Properties predicted by machine learning for known or invented materials:

compound	space group	system	theory	remark	result
glassy 65.9HfO2–17.6Al2O3–16.5TiO2 (mol%)	-	-	ML-r2SCAN+rVV10	a learned potential made the glass	density 7.24 g/cm³
triclinic La4Cu6SnS10	P-1, triclinic	neutral S vacancy, S-rich	ML-r2SCAN	-	defect formation energy 2.73 eV
tetragonal Cs2Ba4CuZn4Ge5Si24	I-4, tetragonal	-	ML-r2SCAN	-	bulk modulus 71 GPa
AgMg(110) on top of Sr-terminated orthorhombic perovskite-structured SrHfO3(010)	-	-	ML-r2SCAN+rVV10	this method failed a lab check	work of separation 0.85 J/m²
hexagonal Y	P63/mmc, hexagonal	germanium dissolved at low concentration	ML-r2SCAN	-	heat of solution from its element -1.36 eV
monoclinic Ga2O3	C2/m, monoclinic	Ti-on-Ga substitution	ML-HSE06	further charges may be stable	transition level above valence band (+1/0) 3.48 eV
glassy Al0.47Si0.41Y0.12O1.348N0.238	-	-	ML-r2SCAN+rVV10	a learned potential made the glass	formation energy -2.87 eV/atom
orthorhombic Li2Cd(SiO3)2	Fdd2, orthorhombic	-	ML-HSE06	-	predicted band gap 5.29 eV
GdBi3O6	P2/c	temperature: 300	ML-r2SCAN	-	mean lattice thermal conductivity with one isotope of each element at 300 K by the Boltzmann equation in r2SCAN 1.74 W/(m K)
Y3Pd2	P4/mbm	(221) surface	ML-r2SCAN	-	work function 3.19 eV
Sn	R-3m	dilute Cu solute	ML-r2SCAN+rVV10	-	heat of solution from its element 1.22 eV
monolayer phosphorene on Ru(10-11)	-	-	ML-r2SCAN+rVV10	-	unrelaxed work of separation 4.95 J/m²
hexagonal Ru	P63/mmc, hexagonal	platinum dissolved at low concentration	ML-r2SCAN	-	heat of solution from its element 0.10 eV
Sr2Ta3V2PtW3	Imm2	-	ML-r2SCAN	-	predicted band gap 0.00 eV
cubic Na8TiAs4	Fd-3m, cubic	-	ML-r2SCAN	-	mean electron mass 4.3 electron masses
rhombohedral TlInO2	R-3m, rhombohedral	(0001)-oriented surface	ML-r2SCAN	-	ionization potential 4.79 eV